CaTeO4 (R-3m) by ML-r²SCAN (remark: without LO-TO splitting) → highest Γ-point phonon frequency 779 cm^-1
KLuPo2 (No. 194) by ML-r²SCAN (remark: without LO-TO splitting) → highest Γ-point phonon frequency 146 cm^-1
Li2SnWN4 (No. 31) by ML-r²SCAN (remark: without LO-TO splitting) → highest Γ-point phonon frequency 935 cm^-1
HfTa2GeN6 (No. 146) by ML-r²SCAN (remark: without LO-TO splitting) → highest Γ-point phonon frequency 817 cm^-1
Ba8Be3Cu2Pd3 (No. 156) by ML-r²SCAN (remark: without LO-TO splitting) → highest Γ-point phonon frequency 492 cm^-1
CrHfNbO6 (P42nm) by ML-r²SCAN+U (remark: without LO-TO splitting) → highest Γ-point phonon frequency 826 cm^-1
RbFeNiB4O9 (No. 12) by ML-r²SCAN+U (remark: without LO-TO splitting) → highest Γ-point phonon frequency 1464 cm^-1
CsPu2Cl7 (Cmmm) by ML-r²SCAN+U+rVV10 (remark: without LO-TO splitting) → highest Γ-point phonon frequency 271 cm^-1